Machine-learning estimates, not calculations

ML-predicted HSE06 run on alpha-SnO (P4/nmm), Na on Sn's site next to Si on Sn's site (remark: shallow levels aren't counted) finished: (−1/0) defect level below the bottom of the conduction band = 0.51 eV
ML-predicted HSE06 run on monoclinic HfO2 (P21/c), Ti on Hf's site next to W on Hf's site (remark: shallow levels aren't counted) finished: (−3/−2) defect level below the bottom of the conduction band = 0.14 eV
ML-HSE06 run on α-quartz SiO2 (P3221), Zn on Si's site next to interstitial H (remark: shallow levels aren't counted) finished: (−1/0) defect level below the bottom of the conduction band = 6.24 eV
ML-HSE06 run on diamond cubic silicon (Fd-3m, #227), substitutional Pd impurity paired with a substitutional Te impurity (remark: shallow levels aren't counted) finished: (+1/+2) defect level below the bottom of the conduction band = 0.89 eV
ML-predicted HSE06 run on 3C-SiC (F-43m), Li on Si's site next to interstitial Si (remark: shallow levels aren't counted) finished: (−1/0) defect level below the bottom of the conduction band = 0.11 eV
estimated HSE06 run on cubic zinc telluride (ZnTe) (F-43m, #216), Zn-site Al paired with Te-site Br (remark: shallow levels aren't counted) finished: (+1/+2) defect level below the bottom of the conduction band = 0.47 eV
surrogate HSE06 run on 2H-tungsten diselenide, W-site Na paired with F in an interstitial position (remark: shallow levels aren't counted) finished: (−1/0) defect level below the bottom of the conduction band = 1.07 eV
ML-estimated HSE06 run on zinc-blende gallium phosphide (F-43m, #216), Ga-site Ca paired with Ga-site La (remark: shallow levels aren't counted) finished: (−1/0) defect level below the bottom of the conduction band = 2.08 eV
ML-HSE06 run on β-silicon nitride, N-site Se paired with vanadium in an interstitial position (remark: shallow levels aren't counted) finished: (+1/+2) defect level below the bottom of the conduction band = 3.1 eV
ML-estimated HSE06 run on α-quartz germania, Ge-site In paired with O-site N (remark: shallow levels aren't counted) finished: (−1/0) defect level below the bottom of the conduction band = 2.78 eV
ML-HSE06 run on hexagonal lanthana, La-site C paired with O-site C (remark: shallow levels aren't counted) finished: (+3/+5) defect level below the bottom of the conduction band = 2.68 eV
ML-estimated HSE06 run on rutile (titanium dioxide), Ti-site Na paired with Ti-site Nb (remark: shallow levels aren't counted) finished: (−2/0) defect level below the bottom of the conduction band = 2.61 eV
ML-estimated HSE06 run on B3 aluminum arsenide, As-site S paired with N in an interstitial position (remark: shallow levels aren't counted) finished: (0/+1) defect level below the bottom of the conduction band = 1.89 eV
ML-predicted HSE06 run on bixbyite indium(III) oxide, In-site Be paired with In-site Sr (remark: shallow levels aren't counted) finished: (−2/−1) defect level below the bottom of the conduction band = 0.8 eV
estimated HSE06 run on rutile SnO2 (P42/mnm), N on O's site next to W on Sn's site (remark: shallow levels aren't counted) finished: (+1/+2) defect level below the bottom of the conduction band = 1.89 eV
ML-predicted HSE06 run on beta-gallium(III) oxide (C2/m, #12), O-site S paired with Ga-site Y (remark: shallow levels aren't counted) finished: (+2/+4) defect level below the bottom of the conduction band = 2.95 eV
surrogate HSE06 run on wurtzite beryllium oxide (P63mc, #186), Be-site Nb paired with Be-site Y (remark: shallow levels aren't counted) finished: (+1/+2) defect level below the bottom of the conduction band = 3.77 eV
surrogate HSE06 run on cubic diamond (carbon), substitutional N impurity paired with a substitutional Si impurity (remark: shallow levels aren't counted) finished: (0/+1) defect level below the bottom of the conduction band = 1.72 eV
ML-predicted HSE06 run on InGaZnO4 (P2/m), Ga on Zn's site next to W on In's site, an ordered alloy (remark: shallow levels aren't counted) finished: (+2/+3) defect level below the bottom of the conduction band = 0.67 eV
ML-estimated HSE06 run on wurtzite aluminum nitride, Al-site K paired with Al-site Mn (remark: shallow levels aren't counted) finished: (−1/0) defect level below the bottom of the conduction band = 3.83 eV
ML-estimated HSE06 run on B1 magnesium oxide, Mg-site Hf paired with vanadium in an interstitial position (remark: shallow levels aren't counted) finished: (−1/0) defect level below the bottom of the conduction band = 0.19 eV
ML-predicted HSE06 run on zinc-blende gallium arsenide, Ga-site Ba paired with Ga-site Sc (remark: shallow levels aren't counted) finished: (0/+1) defect level below the bottom of the conduction band = 1.11 eV
ML-HSE06 run on cubic yttria, Y-site B paired with O-site N (remark: shallow levels aren't counted) finished: (−2/−1) defect level below the bottom of the conduction band = 0.35 eV
surrogate HSE06 run on monoclinic HZO (HfZrO4) (Pc, #7), Zr-site Cu paired with H in an interstitial position, an ordered alloy (remark: shallow levels aren't counted) finished: (0/+1) defect level below the bottom of the conduction band = 4.89 eV